Estimates for ideal, clean interfaces

Ca$_2$Al$_2$O$_5$ (010) [Ima2]/InTaO$_4$ (010) [P2/c] interface by ML-estimated r2SCAN+rVV10 -> work of separation 1.74 J/m²
TiAl (101) on top of Sr-terminated SrSnO$_3$ (010) by ML-estimated r2SCAN+rVV10 (remark: this method failed a lab check: a work of adhesion's change between two substrates) -> work of separation 1.27 J/m²
LaRh$_2$ (100) [Fd$\bar{3}$m]/Ti$_9$Se$_2$ (010) [Pbam] interface by ML-estimated r2SCAN+rVV10 -> work of separation 2.91 J/m²
P63/mmc Hf(10-10) on Fmmm Cs2P3(001) by ML-estimated r2SCAN+rVV10 (remark: this method failed a lab check: work of separation) -> work of separation 1.2 J/m²